* LaAu₄Zn₆ (202̄1) (P6̄m2): ML-r2SCAN meta-GGA surface energy 1.0 J/m²
* LaAc₃Te₆ (P2₁/m), Si at the Ac position, Δμ at the growth limit of lowest defect ΔH_f: ML-r2SCAN+rVV10 with HSE06 band edges (remark: further charges may be stable) formation energy with Fermi level in mid gap 1.6 eV
* Sr₂MnTeO₆ (P1̄): ML-r2SCAN+U hole mass 1.9 m_e
* Al₀.₇₅In₀.₂₅As/Al₀.₅₆₂₅Ga₀.₄₃₇₅As₀.₆₈₇₅P₀.₃₁₂₅ heterojunction, strained to GaAs (001): ML-HSE06 + SOC (remark: this method failed a lab check) electron barrier from the first layer into the second 0.0 eV